ML-r²SCAN+rVV10 gives the (130) surface of K2ZrO3 in Cmcm an E_vac − E_VBM of 3.96 eV.
ML-r²SCAN+rVV10 predicts that Sb3N3Cl3H3 in Cmc2_1 has an effective mass of electrons of 0.54 mₑ.
ML-r²SCAN+rVV10 predicts that P63/mmc Mo2GaC(0001) on Fm-3m LaS(100) (remark: this method failed a lab check) has a work of interfacial separation of 2.25 J/m2.
ML-r²SCAN+rVV10 gives Rb3NaDy4Te8 in R-3m (temperature: 300) an isotropic average of the lattice thermal conductivity tensor at 300 K without isotopic disorder (phonon Boltzmann equation, r2SCAN meta-GGA) of 1.74 W/m·K.